These calculated values have been blurred a little, so none is exact.

Next is Ta on Hf's site next to interstitial O in HfZrO4 (Pc, an ordered alloy), where approximate PBE0 puts the association energy (positive = bound) for Ta_{Hf}⁺ + Oᵢ²⁻ ⇌ (Ta_{Hf}–Oᵢ)⁻ at about 0.40 eV.
In the approximate r2SCAN description of Sn substituting for Ge at the interface between GaAs and the Ge(001) substrate (1.55×10¹⁴/cm²), the energy change on moving the dopant from the main interface site to the Ge lattice site in the seventh atomic layer on the Ge side is 0.2 eV.
For the energy on the substitutional site in the interior of Si relative to the main interface site for Al substituting for Si at the interface between GaP and the Si(001) substrate (1.69×10¹⁴/cm²), the approximate HSE06 value is about 1.17 eV.
Applied to a rhombohedral MoS₂(0001)/CuAlS₂(101) junction, approximate r²SCAN+rVV10 with HSE06 band edges gives the band offset VBM(MoS₂) − VBM(CuAlS₂) as 0.4 eV.
